Machine-learning estimates, not calculations

Sb migration by the interstitial mechanism in BeO (space group P63mc) (wurtzite, charge +5) was studied in ML-DFT-r2SCAN, where its migration barrier equals 4.07 eV.
Within ML-estimated DFT-HSE06, a sodium dopant on a silicon site paired with the iron interstitial in HfSiO4 (space group I4_1/amd) is found to have an E_b (Na_Si[2-] + Fe_i[2+] -> (Na_Si-Fe_i)[0], energy released on pairing) of 3.45 eV.
Within surrogate DFT-HSE06, an indium dopant on a zinc site paired with an yttrium dopant on a zinc site in sphalerite (ZnS) (remark: shallow levels aren't counted) is found to have a (+/0) level relative to the valence band maximum of 2.8 eV.
Within ML-estimated DFT-r2SCAN, diffusion of interstitial potassium in rutile SnO2 (q = +1) is found to have a migration barrier of 0.42 eV.
Within surrogate DFT-HSE06, Sn on Si's site next to interstitial N in beta-Si3N4 (space group P63/m) is found to have an E_b (Sn_Si[0] + N_i[0] -> (Sn_Si-N_i)[0], energy released on pairing) of 0.11 eV.
A beryllium dopant on a silicon site paired with a phosphorus dopant on an oxygen site in quartz (SiO2) (space group P3_221) was studied in ML-predicted DFT-HSE06 (remark: shallow levels aren't counted), where its (0/-) level relative to the valence band maximum equals 3.91 eV.
Within ML-predicted DFT-r2SCAN, migration of the Ag_C–V_C pair in rock salt TaC is found to have a migration barrier of 4.42 eV.
A sulfur dopant on an oxygen site paired with a titanium dopant on a zirconium site in HfZrO4 (space group Pc) (ordered alloy structure) was studied in ML-predicted DFT-HSE06 (remark: shallow levels aren't counted), where its (0/-) level relative to the valence band maximum equals 3.91 eV.
Ge on Ga's site next to K on Ga's site in wurtzite GaN (space group P63mc) was studied in surrogate DFT-HSE06, where its E_b (Ge_Ga[+] + K_Ga[+] -> (Ge_Ga-K_Ga)[2+], energy released on pairing) equals 0.07 eV.
Within ML-predicted DFT-HSE06, the chlorine interstitial paired with the hydrogen interstitial in zinc blende InP (space group F-43m) (remark: shallow levels aren't counted) is found to have a (2+/0) level relative to the valence band maximum of 0.4 eV.
Tin on a lattice site paired with the lithium interstitial in diamond (C) was studied in ML-DFT-HSE06, where its E_b (Sn_C[0] + Li_i[0] -> (Sn_C-Li_i)[0], energy released on pairing) equals 1.37 eV.
Diffusion of interstitial vanadium in zinc blende GaSb (q = +2) was studied in surrogate DFT-HSE06, where its migration barrier equals 1.18 eV.
A germanium dopant on an yttrium site paired with a potassium dopant on an yttrium site in cubic Y2O3 was studied in surrogate DFT-HSE06, where its E_b (Ge_Y[+] + K_Y[2-] -> (Ge_Y-K_Y)[-], energy released on pairing) equals 1.08 eV.
Within ML-estimated DFT-HSE06, gallium on a lattice site paired with zinc on a lattice site in Ge-I (remark: shallow levels aren't counted) is found to have a (2-/3-) level relative to the valence band maximum of 0.5 eV.
C on F's site next to Mo on Ca's site in CaF2 (space group Fm-3m) was studied in ML-estimated DFT-HSE06 (remark: shallow levels aren't counted), where its (3+/2+) level relative to the valence band maximum equals 3.22 eV.
A selenium dopant on an oxygen site paired with a tungsten dopant on a hafnium site in m-HfO2 was studied in ML-DFT-HSE06, where its E_b (Se_O[0] + W_Hf[2+] -> (Se_O-W_Hf)[2+], energy released on pairing) equals 0.57 eV.